Machine-learning estimates, not calculations

| Formula | Theory | Remark | W_sep [J m-2] |
|---|---|---|---|
| tetragonal Sn(110)/tetragonal LaCuOS(101) stack | ML-estimated r²SCAN+rVV10 | this method failed a lab check: work of separation | 0.7 |
| cubic NiAl(110)/orthorhombic ZrTe5(010) stack | ML-estimated r²SCAN+rVV10 | - | 0.7 |
| fcc Rh(100)/hexagonal Hf5Ge3(10-11) stack | ML-estimated r²SCAN+rVV10 | - | 5.14 |
| P63/mmc Mg(10-11) on Pm-3n Nb3Sn(111) | ML-estimated r²SCAN+rVV10 | - | 2.25 |
| cubic Sc3InN(100)/hexagonal Mg(10-10) stack | ML-estimated r²SCAN+rVV10 | - | 1.69 |
| cubic Sc3InN(110)/hexagonal Mg(10-11) stack | ML-estimated r²SCAN+rVV10 | - | 1.61 |
| Ba(110)/W2C(111) (ζ-Fe2N structure) interface | ML-estimated r²SCAN+rVV10 | this method has passed no lab check, and failed one on pairs that react | 2.01 |
| rhombohedral RbErS2(0001)/cubic Rb2O(111) stack | ML-estimated r²SCAN+rVV10 | - | 0.59 |
| hexagonal NiAs(10-11)/hexagonal MoTe2(0001) stack | ML-estimated r²SCAN+rVV10 | this method failed a lab check: work of separation | 0.82 |
| hexagonal Ti2GaC(10-10)/δ-Ni2Si(101) stack | ML-estimated r²SCAN+rVV10 | - | 2.59 |
| trigonal La2O3(0001)/tetragonal AgAuF4(112) stack | ML-estimated r²SCAN+rVV10 | - | 0.88 |
| α-W(111)/tetragonal Ba4As2O(101) stack | ML-estimated r²SCAN+rVV10 | this method failed a lab check: work of separation | 1.39 |
| fcc Co(111)/B2 TiTc(100) stack | ML-estimated r²SCAN+rVV10 | - | 4.48 |
| Pm-3m LuMg(110) on I4/mmm TiAl3(001) | ML-estimated r²SCAN+rVV10 | - | 2.87 |
| hexagonal Ru(0001)/cubic BeSe(110) stack | ML-estimated r²SCAN+rVV10 | this method failed a lab check: work of separation | 1.56 |
| α-Ta(100)/monoclinic Ta2O5(110) stack | ML-estimated r²SCAN+rVV10 | this method failed a lab check: work of separation | 2.47 |
| cubic Laves phase PrPt2(111)/cubic TiIr3(111) stack | ML-estimated r²SCAN+rVV10 | - | 4.04 |
| Os(0001) on W2B(101) (CuAl2 structure) | ML-estimated r²SCAN+rVV10 | this method has passed no lab check, and failed one on pairs that react | 5.68 |
| Cmcm ZrSi(111) on Fm-3m NaF(100) | ML-estimated r²SCAN+rVV10 | this method failed a lab check: work of separation | 0.59 |
| cubic GeTe(100)/orthorhombic Na2PtO2(001) stack | ML-estimated r²SCAN+rVV10 | - | 0.39 |
| P63/mmc AlTi4N3(0001) on P4/mmm CuAu(110) | ML-estimated r²SCAN+rVV10 | - | 4.42 |
| monoclinic MoO2(010)/tetragonal K2MgH4(001) stack | ML-estimated r²SCAN+rVV10 | this method failed a lab check: work of separation | 1.18 |
| cubic Co2MnGa(111)/tetragonal Pr2O2Te(101) stack | ML-estimated r²SCAN+rVV10 | this method failed a lab check: work of separation | 1.58 |
| cubic CaF2(111)/trigonal Pr2O2S(0001) stack | ML-estimated r²SCAN+rVV10 | - | 1.52 |